Q: What does ML-r2SCAN give for CaZrTe<sub>3</sub> (space group Pnma)?
A: The hole polaron coupling constant (Froehlich alpha) is 0.72.

Q: What does ML-r2SCAN give for Sr<sub>2</sub>Ca<sub>6</sub>YTaCd<sub>2</sub>O<sub>22</sub> (space group C2/m)?
A: The hole polaron coupling constant (Froehlich alpha) is 6.3.

Q: What does ML-r2SCAN give for YScN<sub>2</sub> (space group R-3m)?
A: The hole polaron coupling constant (Froehlich alpha) is 0.76.

Task: estimate the ML-r2SCAN+rVV10 and r2SCAN result for KMg<sub>2</sub>Cd<sub>2</sub>As<sub>3</sub> (space group R-3m).
Answer: hole polaron coupling constant (Froehlich alpha) 0.82

Task: estimate the ML-r2SCAN+rVV10 and r2SCAN result for Ba<sub>2</sub>GeSb<sub>4</sub>S<sub>10</sub> (space group P4<sub>2</sub>/mbc).
Answer: hole polaron coupling constant (Froehlich alpha) 2.00

Q: What does ML-r2SCAN give for Zn<sub>2</sub>Ta<sub>2</sub>O<sub>7</sub> (space group Fd-3m)?
A: The hole polaron coupling constant (Froehlich alpha) is 4.0.

Q: What does ML-r2SCAN give for Ca<sub>4</sub>In(SH)S<sub>5</sub> (space group Cm)?
A: The hole polaron coupling constant (Froehlich alpha) is 3.16.

Task: estimate the ML-r2SCAN+rVV10 and r2SCAN result for Mo2O3S (space group P-6m2).
Answer: hole polaron coupling constant (Froehlich alpha) 0.091